Learned estimates of DFT results for real and hypothetical materials (not calculations):

With ML-r2SCAN+rVV10, we obtain for a (10-11)-oriented surface of PtPd2Co2Ga2V4 (#166) a surface energy γ of 2.3 J m⁻².
With ML-r²SCAN, we obtain for a (102)-oriented surface of Au5Mg3 (#123) a r²SCAN adsorption energy of F of -1.6 eV.